These calculated values have been blurred a little, so none is exact.

Question: For the P_C–Nᵢ center in 4H-SiC (P6₃mc, hexagonal) (remark: N_i can rearrange into a lower defect), what is the binding energy for neutral defects (positive = bound) in approximate hybrid DFT (HSE06)? Answer: 1.6 eV.
The short answer is that the approximate hybrid DFT (HSE06) binding energy for neutral defects (positive = bound) for the Li_Ga–Zn_Ga center in β-Ga₂O₃ is 0.8 eV.
The approximate hybrid DFT (HSE06) result for the binding energy for neutral defects (positive = bound) of O on P's site next to O on P's site in zinc-blende InP (F-43m) is 1.0 eV.
With the approximate hybrid DFT (HSE06) functional, the binding energy for neutral defects (positive = bound) for B on Si's site next to a vacancy of N in Si2N2O (Cmc21) (remark: B_Si–v_N can rearrange into a lower defect; v_N(0) can rearrange into a lower defect; v_N can rearrange into a lower defect) works out to about 4.8 eV.
Entry for the Al_Ge–F_O center in rutile GeO₂: approximate hybrid DFT (HSE06) binding energy for neutral defects (positive = bound) = 4.10 eV.
Approximate hybrid DFT (HSE06) predicts the binding energy for neutral defects (positive = bound) for the P_N–Beᵢ center in wurtzite GaN (P6₃mc, hexagonal) (remark: the host may rearrange around P_N–Be_i(0)) to be about 0.2 eV.
For the S_N–Zn_Ga center in wurtzite GaN, the binding energy for neutral defects (positive = bound) at the approximate hybrid DFT (HSE06) level of theory is about 3.84 eV.
We consider the Ca_Ga–Zr_Ga center in monoclinic Ga₂O₃, for which the approximate hybrid DFT (HSE06) binding energy for neutral defects (positive = bound) is 4.09 eV.
In approximate hybrid DFT (HSE06), the binding energy for neutral defects (positive = bound) associated with the N_Ge–Sn_Ge center in diamond-cubic Ge is about -0.18 eV.
Turning to the B_Si–N_Si center in diamond cubic Si (Fd3̄m, cubic), the approximate hybrid DFT (HSE06) binding energy for neutral defects (positive = bound) amounts to about 1.0 eV.
The binding energy for neutral defects (positive = bound) that approximate hybrid DFT (HSE06) assigns to N on Si's site next to interstitial C in diamond cubic Si (Fd-3m) is about 3.5 eV.
With approximate hybrid DFT (HSE06), the binding energy for neutral defects (positive = bound) for the Al_Zn–Vac_O center in wurtzite ZnO is about -0.63 eV.
Estimated binding energy for neutral defects (positive = bound) for P on Te's site next to a vacancy of Zn in ZnTe (F-43m) (remark: P_Te–v_Zn can rearrange into a lower defect) (approximate hybrid DFT (HSE06)): 0.8 eV.
